Properties predicted by machine learning (not simulated directly)

compound  method  remark  estimated optical band gap (Tauc) [eV]
La0.66Pb0.16Ge0.09Zr0.09O1.51 glass  ML-r²SCAN with HSE06's shift  a learned potential made the glass; this method failed a lab check  3.58
Al0.81Mg0.15La0.04O1.425 glass  ML-r²SCAN with HSE06's shift  a learned potential made the glass; this method failed a lab check  5.89